Machine-learning estimates, not calculations

| Crystal | Space group | System | Theory | Remark | Result |
|---|---|---|---|---|---|
| GaP | - | Sb(i)(0), zinc-blende | surrogate HSE06 | - | migration enthalpy 0.87 eV |
| MgO | - | +1 state of the interstitial Sb atom, rock-salt | ML-predicted HSE06 | - | hopping barrier for long-range diffusion 0.91 eV |
| monoclinic ZrO2 | - | Sc on Zr's site next to interstitial N | estimated HSE06 | - | energy gain upon Sc_Zr(-1) + N_i(-2) → Sc_Zr–N_i(-3) -0.29 eV |
| 4H-SiC | P63mc | single F atom replacing Si and a single Be atom replacing Si on neighbouring sites | ML-predicted HSE06 | - | complex binding energy, Be_Si(-1) + F_Si(+2) → Be_Si–F_Si(+1) 2.44 eV |
| cubic BAs | F-43m | missing arsenic atom beside a Mg_B substitution | ML-estimated HSE06 | shallow levels aren't counted | E(0/-1) − E_VBM 1.11 eV |
| HfO2 | P21/c | mobile interstitial Al [-1], monoclinic | estimated HSE06 | - | hopping barrier for long-range diffusion 2.17 eV |
| hafnon, HfSiO4 | - | La on the Hf sublattice adjacent to Zr at a site normally held by Hf | ML-predicted HSE06 | shallow levels aren't counted | transition level above valence band (+1/0) 0.3 eV |
| SiO2 | P3221 | substitutional I on the O sublattice diffusing with a O vacancy [+1], α-quartz | ML-estimated r2SCAN | - | activation energy for migration 4.69 eV |
| InGaZnO4 | P2/m | Zr on Ga's site next to a vacancy of O, an ordered alloy | ML-HSE06 | shallow levels aren't counted | ε(+3/+1) referenced to the valence band edge 2.3 eV |
| zinc-blende ZnS | - | +4 state of the Ru interstitial | estimated r2SCAN | - | diffusion barrier 1.67 eV |
| β-Si3N4 | P63/m | Sr on the Si sublattice adjacent to the Al_Si substitutional defect | ML-estimated HSE06 | - | binding energy of the -2 complex -0.24 eV |
| Sc2O3 | Ia-3 | F on interstitial sites with charge -1, bixbyite | estimated r2SCAN | - | migration barrier 1.7 eV |
| beta-Ga2O3 | C2/m | Ti on Ga's site next to interstitial vanadium (V, which isn't a vacancy) | ML-HSE06 hybrid DFT | shallow levels aren't counted | transition level above valence band (+3/+2) 2.57 eV |
| rhombohedral LaAlO3 | - | Ga_Al-P_O complex | surrogate HSE06 | - | binding energy of the neutral pair 0.19 eV |
| bulk 2H-WSe2 | - | As on Se's site next to Hf on W's site | ML-predicted HSE06 | - | complex binding energy, As_Se(0) + Hf_W(-1) → As_Se–Hf_W(-1) 0.21 eV |
| wurtzite GaN | - | B on Ga's site next to interstitial Mn | ML-predicted HSE06 | - | equilibrium binding energy at the conduction band's bottom 1.07 eV |